Machine-learning estimates

With ML-DFT (r2SCAN), we obtain for orthorhombic Ge$_5$Ir$_3$Zr$_2$ (No. 72) a σ$_{abs}$/V for a small spherical nanoparticle in water at λ = 400–700 nm of 10.3 μm²/μm³.

Calculations on monoclinic Ga$_3$IrZn$_3$ (No. 12) with ML-DFT (r2SCAN) yield a σ$_{abs}$/V for a small spherical nanoparticle in water at λ = 400–700 nm of 11.3 μm²/μm³.

Calculations on orthorhombic AlRh$_3$ (No. 25) with ML-DFT (r2SCAN) yield a σ$_{abs}$/V for a small spherical nanoparticle in water at λ = 400–700 nm of 11.5 μm²/μm³.

Calculations on monoclinic La$_2$Mg$_3$Rh$_2$ (No. 8) with ML-DFT (r2SCAN) yield a σ$_{abs}$/V for a small spherical nanoparticle in water at λ = 400–700 nm of 16.8 μm²/μm³.

With ML-DFT (r2SCAN), we obtain for trigonal Ga$_{10}$Pd$_9$Pt$_3$Rh$_2$Sn$_6$ (No. 162) a σ$_{abs}$/V for a small spherical nanoparticle in water at λ = 400–700 nm of 19.4 μm²/μm³.

Calculations on tetragonal Ag$_3$CoNi$_2$ (No. 123) with ML-DFT (r2SCAN) yield a σ$_{abs}$/V for a small spherical nanoparticle in water at λ = 400–700 nm of 19.5 μm²/μm³.

Calculations on cubic Cd$_6$NOSb$_2$ (No. 225) with ML-DFT (r2SCAN) yield a σ$_{abs}$/V for a small spherical nanoparticle in water at λ = 400–700 nm of 7.68 μm²/μm³.

Calculations on rhombohedral Nb$_2$SnY (No. 166) with ML-DFT (r2SCAN) yield a σ$_{abs}$/V for a small spherical nanoparticle in water at λ = 400–700 nm of 13.4 μm²/μm³.

With ML-DFT (r2SCAN), we obtain for Sr2InAs3Fe4 (P-4m2) a σ$_{abs}$/V for a small spherical nanoparticle in water at λ = 400–700 nm of 16.9 μm²/μm³.

With ML-DFT (r2SCAN), we obtain for orthorhombic Ca$_8$Ga$_2$Mg (No. 71) a σ$_{abs}$/V for a small spherical nanoparticle in water at λ = 400–700 nm of 34.5 μm²/μm³.

With ML-DFT (r2SCAN), we obtain for monoclinic Bi$_4$Pd$_5$ (No. 12) a σ$_{abs}$/V for a small spherical nanoparticle in water at λ = 400–700 nm of 16.1 μm²/μm³.

Calculations on orthorhombic Ge$_3$Ni$_2$Ti$_3$ (No. 63) with ML-DFT (r2SCAN) yield a σ$_{abs}$/V for a small spherical nanoparticle in water at λ = 400–700 nm of 13.8 μm²/μm³.

With ML-r²SCAN+rVV10, we obtain for triclinic Au$_2$MoPd$_2$Te$_5$ (No. 2) a σ$_{abs}$/V for a small spherical nanoparticle in water at λ = 400–700 nm of 13.8 μm²/μm³.

With ML-r²SCAN+rVV10, we obtain for GeSe (Pmma) a σ$_{abs}$/V for a small spherical nanoparticle in water at λ = 400–700 nm of 7.15 μm²/μm³.

Calculations on monoclinic Au$_4$Rh$_3$Zn$_2$ (No. 12) with ML-DFT (r2SCAN) yield a σ$_{abs}$/V for a small spherical nanoparticle in water at λ = 400–700 nm of 16.1 μm²/μm³.

Calculations on orthorhombic Au$_5$GaNi$_6$ (No. 71) with ML-DFT (r2SCAN) yield a σ$_{abs}$/V for a small spherical nanoparticle in water at λ = 400–700 nm of 20.0 μm²/μm³.